Predictions of a model fitted to DFT for possibly hypothetical materials (not calculations)

When Zr6Si3B3Se7 (P63/m) is calculated with ML-r²SCAN, the Poisson ratio is 0.198.
We ran ML-r²SCAN on Co3RuS8 (R-3) and found that its Poisson ratio is 0.238.
We ran ML-r²SCAN on HfPd6P4 (P-6m2) and found that its Poisson ratio is 0.406.
When Ca4Mg6P5S5 (C2/c) is calculated with ML-r²SCAN, the Poisson ratio is 0.235.
We ran ML-r²SCAN on SrMnCo16S8 (Cm) and found that its Poisson ratio is 0.277.
When Y5La4Ag (P4/mmm) is calculated with ML-r²SCAN, the Poisson ratio is 0.246.
When Sc5Al3NiC2 (R3m) is calculated with ML-r²SCAN, the Poisson ratio is 0.232.
When Ca2SeF2 (I4/mmm) is calculated with ML-r²SCAN, the Poisson ratio is 0.280.
When KTl8ScTe6 (I4/m) is calculated with ML-r2SCAN+rVV10, the Poisson ratio is 0.283.
When TiMo3C4 (R-3m) is calculated with ML-r²SCAN, the Poisson ratio is 0.227.
When La3NiGd5 (P-62m) is calculated with ML-r²SCAN, the Poisson ratio is 0.267.
When CaFeAgN (P4/nmm) is calculated with ML-r²SCAN, the Poisson ratio is 0.307.
When Ti3CoRu2C (Amm2) is calculated with ML-r²SCAN, the Poisson ratio is 0.281.
When Ta2CuGa3 (P4mm) is calculated with ML-r²SCAN, the Poisson ratio is 0.273.
We ran ML-r²SCAN on Al5Si12Ni3Pd12 (C2) and found that its Poisson ratio is 0.331.
We ran ML-r²SCAN on Sc2SeS (R-3m) and found that its Poisson ratio is 0.269.
When Fe4Pd3 (P6/mmm) is calculated with ML-r²SCAN, the Poisson ratio is 0.336.
When Pd2PtGa3 (Pmm2) is calculated with ML-r²SCAN, the Poisson ratio is 0.374.
When YZn2Fe2Pt2 (P42/mnm) is calculated with ML-r²SCAN, the Poisson ratio is 0.385.
We ran ML-r²SCAN on Hf2Co6CuNi3Rh (P3m1) and found that its Poisson ratio is 0.332.
When LiCu3P3Se8 (P21/m) is calculated with ML-r²SCAN, the Poisson ratio is 0.278.
We ran ML-r²SCAN on Cu3SiO4 (I-42m) and found that its Poisson ratio is 0.379.
When SrNi2SbP (I4mm) is calculated with ML-r²SCAN, the Poisson ratio is 0.275.
When Ca3Sc(BO3)3 (R-3) is calculated with ML-r²SCAN, the Poisson ratio is 0.287.